These calculated values have been blurred a little, so none is exact

Task: estimate the approximate HSE06 result for Al on Zn's site in cubic ZnTe (remark: at or just beyond a band edge in HSE06).
Answer: transition level above valence band (+1/-1) 2.77 eV

Task: estimate the approximate HSE06 result for Al on the Si sublattice directly beside B at a site normally held by Si in diamond cubic Si in Fd-3m (remark: Al_Si–B_Si(0) may not be converged).
Answer: binding energy with pair and constituents neutral 0.61 eV

Q: What does approximate HSE06 give for N on the O site paired with Sn at an In site in bixbyite In2O3?
A: The binding energy of the complex formed via N_O(+1) + Sn_In(+1) → N_O–Sn_In(+2) is -0.01 eV.

Q: What does approximate HSE06 give for substitutional Sr on the Hf site next to a single Mg atom replacing Hf in Hf0.5Zr0.5O2 in hafnia's polar orthorhombic form, with Hf and Zr in alternate (001) planes?
A: The binding energy (positive if they attract) (Fermi level at mid-gap) is 0.08 eV.

Task: estimate the approximate r2SCAN result for Ge_int, q = 0 in SiC (4H).
Answer: energy barrier for diffusion (excluding formation) (within the (0 0 1) plane) 1.99 eV

Task: estimate the approximate HSE06 result for a complex of the As vacancy and a H interstitial in zinc-blende BAs (remark: v_As–H_i(0) can rearrange into a lower defect; v_As–H_i can rearrange into a lower defect; v_As(0) can rearrange into a lower defect).
Answer: binding energy for v_As(0) + H_i(0) → v_As–H_i(0) 3.62 eV

Task: estimate the approximate HSE06 result for interstitial H in bixbyite Y2O3.
Answer: +1/-1 transition level relative to the CBM (downward) 2.25 eV

Q: What does approximate HSE06 give for the F-on-O substitution paired with substitutional C on the Al site at nearest-neighbour distance in α-Al2O3 (remark: C_Al–F_O can rearrange into a lower defect)?
A: The binding energy (positive if they attract) (C_Al(+2) + F_O(+1) → C_Al–F_O(+3)) is 0.55 eV.

Task: estimate the approximate HSE06 result for a V_As vacancy in zinc-blende GaAs (remark: v_As can rearrange into a lower defect).
Answer: (+1/-1) level measured from the valence band maximum 0.75 eV

Task: estimate the approximate HSE06 result for lithium at a magnesium site in rock-salt MgO.
Answer: transition level above valence band (+1/0) -0.05 eV

Task: estimate the approximate HSE06 result for a complex of As substituting for C and S in place of one C atom in diamond (C) (remark: As_C–S_C(0) has rearranged away from the named sites; the host may rearrange around As_C–S_C(0); As_C–S_C(-1) has rearranged away from the named sites; the host may rearrange around As_C–S_C(-1)).
Answer: transition level for 0/-1 relative to the VBM 3.49 eV

Q: What does approximate r2SCAN give for the Co_Ni–V_Ni complex in fluorite-type NiSi2 (remark: The final single points moved r2SCAN's barrier by +0.30 eV, so it depends on the k-points, or on which electronic state a run finds; In r2SCAN the search met a form with two or more host atoms on other elements' sites, 2.0 eV under the path's top; The r2SCAN search in 96 sites also met a path whose top is at only about 3.0 eV)?
A: The migration barrier (in all three dimensions) is 4.05 eV.

Q: What does approximate HSE06 give for the Zr_Hf-F_i complex in monoclinic HfO2 in P21/c (remark: the host may rearrange around Zr_Hf–F_i(0); Zr_Hf–F_i can rearrange into a lower defect)?
A: The transition level below conduction band (0/-1) is 4.41 eV.

Task: estimate the approximate HSE06 result for the Mg_Ga-P_N pair in α-GaN (remark: Mg_Ga–P_N can rearrange into a lower defect).
Answer: transition level for 0/-1 relative to the VBM 1.7 eV

Q: What does approximate HSE06 give for the F-on-O substitution adjacent to the F-on-O substitution in m-ZrO2 (remark: at or just beyond a band edge in HSE06)?
A: The (0/-1) level measured from the valence band maximum is 5.57 eV.

Task: estimate the approximate HSE06 result for the N_O-V_O pair in crystalline InGaZnO4, with Ga and Zn ordered in rows.
Answer: binding energy at E_F = the conduction band's bottom 0.22 eV

Task: estimate the approximate HSE06 result for a H atom at an interstitial site in BN in F-43m.
Answer: +1/0 level relative to the VBM 3.86 eV

Task: estimate the approximate HSE06 result for a single H interstitial next to the O_S substitutional defect in bulk 2H-MoS2.
Answer: +1/0 ionization level above the VBM 0.65 eV

Q: What does approximate HSE06 give for the As_Si-V_O complex in low quartz (SiO2)?
A: The pair binding energy (As_Si(0) + v_O(0) → As_Si–v_O(0)) is 2.44 eV.

Task: estimate the approximate HSE06 result for interstitial O and Sb occupying one Si site on neighbouring sites in zinc-blende SiGe in F-43m (an ordered alloy).
Answer: neutral complex dissociation energy 0.3 eV

Q: What does approximate HSE06 give for fluorine on the oxygen site paired with lithium at a beryllium site in wurtzite BeO in P63mc?
A: The binding energy (positive if they attract) (F_O(+1) + Li_Be(-1) → F_O–Li_Be(0)) is 1.01 eV.

Task: estimate the approximate HSE06 result for a Ga vacancy beside substitutional Si on the Ga sublattice in CuAu-I ordered InGaAs2 in P-4m2 (an ordered alloy) (remark: Si_Ga–v_Ga can rearrange into a lower defect; v_Ga can rearrange into a lower defect).
Answer: binding energy (positive if they attract) (between neutral defects) 1.01 eV

Task: estimate the approximate HSE06 result for sulfur on the oxygen site paired with a missing oxygen atom in β-Ga2O3.
Answer: binding energy (positive if they attract) (S_O(0) + v_O(0) → S_O–v_O(0)) 0.3 eV

Task: estimate the approximate HSE06 result for the nearest-neighbour configuration of the Al_Ti substitutional defect and a vacancy left by a missing O atom in tetragonal SrTiO3 (remark: sensitive to the host's soft mode; the perfect host can distort, which the reference lacks).
Answer: binding energy for Al_Ti(-1) + v_O(+2) → Al_Ti–v_O(+1) -0.08 eV